Estimated by a model fitted to DFT

With surrogate r2SCAN, we obtain for Pd in interstitial configuration, q = +2 in HfO2 (monoclinic) a migration barrier of 3.62 eV.